Sc3RuC4 on α-Ga2O3(0001) / ML-r2SCAN / interface energy per unit area -4.02 J m⁻²
amorphous Al50Ca28Si22 oxynitride with 17% N / ML-r2SCAN with HSE06's shift (remark: a learned potential made the glass; this method failed a lab check) / predicted optical band gap (Tauc) 5.15 eV
Cu4SbAsO (#107) / ML-r2SCAN+rVV10 / modulus of rigidity 26.7 GPa
Sr3Li2Cu2Sn3F24 (C2) / ML-r2SCAN / predicted E_g 1.59 eV
MoSi2N4 monolayer in contact with NbN (100) / ML-r2SCAN+rVV10 / unrelaxed W_sep 0.66 J m⁻²
Hf6Nb2Mn11 (#187), niobium–manganese anti-site defect pair, charge: 0 / ML-r2SCAN / energy cost of swapping two nearby atoms 0.46 eV
La4O3N (#221), V_N⁰, N-rich chemical potentials / ML-r2SCAN / defect formation energy 4.15 eV
LaCuSe2 (#14), F_Se, under the most favorable growth conditions for the defect / ML-r2SCAN with HSE06 band edges (remark: further charges may be stable) / defect formation energy E^f for a mid-gap Fermi level 1.67 eV